Output of a DFT surrogate:

ML-r2SCAN+rVV10 run on Rb2Ag2HfTe4 (Fmm2) finished: distance to the next conduction band = 0.29 eV
ML-r2SCAN meta-GGA run on Si3O3(PO4)2 (P-1) finished: distance to the next conduction band = 1.30 eV